Machine-learning estimates, not calculations

crystal; space group; system; theory; remark; result
alpha-aluminum oxide; R-3c, No. 167; H at an interstitial site complexed with Si replacing O; surrogate HSE06; shallow levels aren't counted; transition level ε(3+/+) measured down from the CBM 5.51 eV
HfZrO4; Pc; Ga on Zr's site next to interstitial Cu, an ordered alloy; ML-predicted HSE06; shallow levels aren't counted; transition level ε(+/0) measured down from the CBM 2.93 eV
c-silicon; -; vanadium at an interstitial site complexed with a substitutional F dopant; ML-predicted HSE06; shallow levels aren't counted; transition level ε(+/0) measured down from the CBM 0.64 eV
c-boron nitride; -; H at an interstitial site complexed with Cr at an interstitial site; ML-estimated HSE06; shallow levels aren't counted; transition level ε(3+/2+) measured down from the CBM 4.53 eV
monoclinic zirconium dioxide; P21/c, No. 14; Mn replacing Zr complexed with Ba replacing Zr; ML-HSE06; shallow levels aren't counted; transition level ε(0/-) measured down from the CBM 3.5 eV
zinc-blende Si0.5Ge0.5; -; Mg replacing Si complexed with F replacing Si, ordered alloy; estimated HSE06; shallow levels aren't counted; transition level ε(0/-) measured down from the CBM 0.49 eV
alpha-quartz silica; P3221, No. 154; Zn replacing Si complexed with Al replacing Si; ML-estimated HSE06; shallow levels aren't counted; transition level ε(-/2-) measured down from the CBM 4.92 eV
zircon-type hafnium silicate; -; Nb replacing Si complexed with La replacing Hf; ML-HSE06; shallow levels aren't counted; transition level ε(0/-) measured down from the CBM 2.35 eV
gallium antimonide-I; -; Ga-on-Sb antisite defect complexed with Fe replacing Ga; ML-estimated HSE06; shallow levels aren't counted; transition level ε(-/2-) measured down from the CBM 0.23 eV
rutile SnO2; P42/mnm; Nb on Sn's site next to interstitial Cr; ML-HSE06; shallow levels aren't counted; transition level ε(2+/+) measured down from the CBM 0.71 eV
wurtzite GaN; P63mc; Ge on Ga's site next to Zr on Ga's site; ML-HSE06; shallow levels aren't counted; transition level ε(2+/+) measured down from the CBM 0.04 eV
4H-silicon carbide; -; Pd replacing Si complexed with Ge replacing Si; estimated HSE06; shallow levels aren't counted; transition level ε(-/2-) measured down from the CBM 0.72 eV